1. Mn<sub>12</sub>Si<sub>11</sub>O<sub>36</sub>C (space group P1, #1): ML-hybrid DFT (HSE06) lead of parallel spins over the best other order -15 meV per magnetic atom
2. Co2MoN3 (space group Imm2): ML-hybrid DFT (HSE06) lead of parallel spins over the best other order -61 meV per magnetic atom